Machine-learning estimates, not calculations

NbAu2 (11-20) on a nickel germanide (101) substrate was studied in ML-predicted r2SCAN+rVV10, where its W_sep equals 3.34 J m-2.
Within ML-predicted r2SCAN+rVV10, Ca3SnO (100) on a silica (001) [P4_12_12] substrate is found to have a W_sep of 1.85 J m-2.
Within ML-predicted r2SCAN+rVV10, Im-3m Ta(100) on Fd-3m MgCu2(100) is found to have a W_sep of 3.48 J m-2.
Within ML-predicted r2SCAN+rVV10, Pm-3m Pd3Sn(100) on Im-3m Mo(100) is found to have a W_sep of 4.36 J m-2.
Within ML-predicted r2SCAN+rVV10, TiIr3 (100) on a V2MoO8 (010) substrate (remark: this method failed a lab check: work of separation) is found to have a W_sep of 3.76 J m-2.
Within ML-predicted r2SCAN+rVV10, Pnma SrNbO3(010) on P4/nmm LaOBr(001) (remark: this method failed a lab check: work of separation) is found to have a W_sep of 0.87 J m-2.
YGe (001) on a Si3Ge (210) [diamond structure (310)] substrate was studied in ML-predicted r2SCAN+rVV10 (remark: this method failed a lab check: work of separation), where its W_sep equals 2.02 J m-2.
δ-NbN (100) on a ditungsten carbide (111) substrate was studied in ML-predicted r2SCAN+rVV10, where its W_sep equals 3.37 J m-2.